Estimates, from a fitted model

compound | ML-estimated band gap [electron-volts]
Eu2Zn2S2O3 is 2.23
Al0.3ZnGa1.7O4 is 4.77
Hf0.99Cu0.01Se2 is 1.22
Pr(InO2)3 is 3.11
RbBa3NaLu6S13 is 2.81
tetragonal K2InAlAs4 (I4/mcm) is 1.23
Ag0.75K0.25Br is 2.83
Ba6Al3.8Fe0.2B14O33 is 3.47
RbSc2CuS4 is 1.75
Sr2Zr0.05VO3.95 is 0.26
Ba3Gd4O9 is 4.92
Li0.4Ni0.6O is 0.52
Ga3CS6 is 3.19
InAsPbSe4 is 1.26
orthorhombic EuZr2MnO6 (Pnma) is 2.04
CdGa1.8K0.2S4 is 3.30
KAlTe2 is 2.66
CsNa6SmZn2Se7 is 2.58
KCu7TeSe5ClO24 is 2.50
BaTbAgSe3 is 2.06
BaInGaS4 is 3.49
cubic Fe0.9Cr0.1S1.95 (Pa-3) is 0.76
Li0.5ErTe2Ag0.5 is 1.24
Br0.4Cl0.6 is 2.53
Cd0.9716Mg0.0284Te is 1.58
CaAgAs0.99P0.01 is 0.48
La2FCN3 is 3.34
GeS0.1Te0.9 is 0.68
Rb2Ag3Sb3S7 is 2.08
MgTi2(VO5)2 is 2.56
KHf0.3W1.7O6 is 3.47
CaCr0.94Sc0.06Se3 is 0.61